Formula & Space group & Case & Method & Result \\
\hline
FeSi3As2 & P1 & - & ML-r2SCAN & static k value 26 \\
niobium disulfide/1L bismuth oxychloride contact & - & - & ML-r2SCAN+rVV10 & unrelaxed interfacial cleavage energy 0.2 J m-2 \\
MgAl2TeO6 & C2/c & 300 K & ML-r2SCAN & κ_lat without phonon-isotope scattering 9 W m⁻¹ K⁻¹ \\
silicon disulfide (010) on top of magnesium germanide (110) & - & - & ML-r2SCAN+rVV10 with HSE06 band edges & valence band discontinuity ΔEv (positive if higher in SiS2) -3.0 eV \\